{"compound": "hexagonal CuZn₅", "space_group": "P6̄2m", "method": "ML-r²SCAN+rVV10", "bulk modulus [GPa]": 115}
{"compound": "Hf15Be35Co12B5W8", "space_group": "P-4", "method": "ML-DFT-r2SCAN", "bulk modulus [GPa]": 185}
{"compound": "tetragonal Sc₁₇Ta₄Nb₆C₂₁", "space_group": "I4/mmm", "method": "ML-DFT-r2SCAN", "bulk modulus [GPa]": 177}
{"compound": "tetragonal PtCo₂Ga₅", "space_group": "I4/mmm", "method": "ML-DFT-r2SCAN", "bulk modulus [GPa]": 153}
{"compound": "hexagonal Ba₃Sr₃As₂P₄", "space_group": "P6̄2m", "method": "ML-r²SCAN+rVV10", "bulk modulus [GPa]": 42.8}
{"compound": "TlC3H2B", "space_group": "P-1", "method": "ML-DFT-r2SCAN", "bulk modulus [GPa]": 29.5}
{"compound": "tetragonal As₃P₃W₁₂C₂O₄", "space_group": "P4/mmm", "method": "ML-DFT-r2SCAN", "bulk modulus [GPa]": 154}
{"compound": "CaZrSi2", "space_group": "Pnma", "method": "ML-DFT-r2SCAN", "bulk modulus [GPa]": 89}